Throughout this document, values are a machine-learned model's estimates of what the named functional would produce, not calculations or measurements. Some random noise has been added.

For the neutral complex binding energy of interstitial Al adjacent to Au at an interstitial site in Al2O3 (R-3c), estimated HSE06 yields 3.1 eV.
The segregation energy (negative when the best interface site is more stable than a site inside the semiconductor) that estimated r2SCAN assigns to Te on the Si sublattice at the Si(110) face beneath a layer of Er (remark: an idealized interface) is about -2.8 eV.
The estimated HSE06 data give the total complex binding energy (summed formation energies of the neutral constituents minus that of the neutral cluster) for a dopant-vacancy complex of composition SnP3V in Ge (Fd-3m) as 4.17 eV.
Entry for the Ca_W substitutional defect adjacent to Ag at an interstitial site in WS2 (P63/mmc): estimated HSE06 pair dissociation energy (energy needed to split the neutral pair into isolated neutral defects) = 1.8 eV.
Property: segregation energy (negative when the best interface site is more stable than a site inside the semiconductor); system: the Nb_i defect at the boundary between Si(110) and a film of GdSi (FeB type) (remark: an idealized interface); estimated r2SCAN value: -2.02 eV.
Estimated r2SCAN+rVV10 puts the film-substrate work of separation (including relaxation, with the impurity remaining on the surface where it is more stable) for the Ag(001)/Al-ended Ti2AlC(0001) (211 MAX structure) interface with 10.3 atoms/nm² of Cr (remark: this method has passed no lab check, and failed one on pairs that react) at 2.1 J/m2.
Estimated HSE06 | one F atom in place of a host O atom and one Re atom in place of a host Be atom on neighbouring sites in wurtzite BeO | pair binding energy (neutral charge states, negative if unbound) | about 0.9 eV
The estimated HSE06 incremental interstitial binding energy for a vacant site bordered by two C in substitutional positions in silicon after capturing one H atom in an interstitial position (remark: all defects neutral) is about 3.2 eV.
When P occupying one O site in the first coordination shell of a single Mn interstitial in rutile GeO2 is treated with estimated HSE06, the neutral-pair binding energy is about 2.82 eV.
Within estimated r2SCAN, the relaxed work of separation (impurity left on the energetically preferred surface) for the interface between Be(0001) and Nb-ended aluminium diboride-type NbB2(0001) containing B at a coverage of 1/2 ML (remark: not checked against measurements) comes to about 4.1 J/m².
